Estimated by a model fitted to DFT

Calculations on fluorite-type PtIn2 (110) deposited on tetragonal FePt (101) with ML-predicted r2SCAN+rVV10 yield a work of separation (WoS) of 2.69 J/m². Calculations on Ce (001)/ZrSiO4 (100) with ML-predicted r2SCAN+rVV10 (remark: this method failed a lab check: a work of adhesion's change between two substrates) yield an interfacial cleavage energy of 1.74 J/m².